Surrogate-model predictions

compound	system	functional	result
cubic Y2O3	complex of a single F atom replacing O and one C atom in place of a host O atom at nearest-neighbour separation	surrogate HSE06	reaction energy gain for C_O(-2) + F_O(+1) → C_O–F_O(-1) 1.01 eV
SiGe, ordered as zinc blende (the real alloy is random)	1NN complex of a single Re atom replacing Si with substitutional P on the Ge site	ML-predicted HSE06	binding energy (positive if they attract) (P_Ge(+1) + Re_Si(0) → P_Ge–Re_Si(+1)) 0.37 eV